Estimated by a model fitted to DFT

{"compound": "bixbyite yttrium oxide", "space_group": "Ia3̄", "system": "Cu–vacancy pair moving on the Y sublattice, q = -5", "method": "surrogate r²SCAN", "migration barrier [eV]": 2.15}